Predictions of a model fitted to DFT for known or invented materials

[ML-r2SCAN+rVV10] triclinic SrH4As2O8(010) slab (space group P-1): VBM depth below vacuum = 7.6 eV
[ML-r2SCAN meta-GGA] orthorhombic BaCu2SnS4 (space group I222) (remark: without LO-TO splitting): maximum zone-center phonon frequency (no LO-TO splitting) = 353 cm-1
[ML-r2SCAN meta-GGA] amorphous SiMgLaOxNy (Si:Mg:La = 82:11:7, O:N = 74:26) (remark: a learned potential made the glass): predicted energy gap including band tails = 3.5 eV
[ML-r2SCAN meta-GGA] amorphous Ga28In7Te65 (remark: a learned potential made the glass): DC dielectric constant = 19
[ML-r2SCAN+U] Ba3Mo2O8 (space group C2): bulk modulus K = 69 GPa
[ML-r2SCAN with HSE06 band edges] hexagonal SrGeTi3O9 (space group P-6c2), oxygen self-interstitial, in the growth that favours it most (remark: further charges may be stable): formation energy for EF in the middle of the band gap = 2.3 eV
[ML-r2SCAN+rVV10] K4LaTm3S8 (space group R-3m), neutral La vacancy, La-rich: energy of formation = 9.9 eV
[ML-r2SCAN meta-GGA] orthorhombic TlAc3O6(110) slab (space group Cmc21): VBM depth below vacuum = 4.8 eV